Predictions of a model fitted to DFT (not calculations):

Task: estimate the ML-r2SCAN+rVV10 on a learned potential's paths result for Se migration by the interstitial mechanism in BeZnSe2 (P-4m2) (path: the easiest).
Answer: E_m 0.2 eV

Task: estimate the ML-r2SCAN with HSE06 band edges result for interstitial Be in Be2Ge (Fm-3m) (in the growth that favours it most) (remark: further charges may be stable).
Answer: formation energy for E_F in the middle of the band gap 2.7 eV

Task: estimate the ML-r²SCAN result for amorphous Ge₁₈Sb₈₂ (remark: a learned potential made the glass).
Answer: zero-frequency dielectric constant 33

Q: What does ML-r2SCAN+rVV10 with HSE06 band edges give for K(110) on HfSiO4(100) (zircon structure)?
A: The electron injection barrier is 1.5 eV.